Ca2Rh3AuSb4 in P-4m2
functional: ML-DFT (r2SCAN)
density ρ: 8.17 g/cm3

SrBi2Co2Si3O12 in I41/acd
functional: ML-r2SCAN+U
estimated band gap including spin-orbit coupling: 2.77 eV

Sr2ZnHfSe5 in P-1
functional: ML-r2SCAN+rVV10
estimated dE_g/d ln V: 3.05 eV

HgHBr in P4/nmm
functional: ML-r2SCAN+rVV10
m*_DOS,h: 1.82 m_0

K2Ag2SnS4 in P2/c
functional: ML-DFT (r2SCAN)
highest long-wavelength LO phonon frequency ω_LO: 367 cm^-1

CaLaRh2In4 in Amm2
functional: ML-DFT (r2SCAN)
maximum plasma frequency: 4.20 eV

BiMg9Pt17 in Imm2
functional: ML-DFT (r2SCAN)
E_coh: 4.87 eV per atom

Ga3AsP2 in P-1
functional: ML-hybrid DFT (HSE06)
birefringence Δn: 0.024

Na3Sb2PuS6 in P21/m
functional: ML-r2SCAN+rVV10
m*_DOS,h: 10.5 m_0

Rb2SnF6 in P-3m1
functional: ML-DFT (r2SCAN)
electron Fröhlich coupling constant: 5.6

Ac2PH2F in P-3m1
functional: ML-DFT (r2SCAN)
E_coh: 4.55 eV per atom

YP2Al2 in I4/mmm
functional: ML-DFT (r2SCAN)
position of the lowest plasmon resonance: 16.9 eV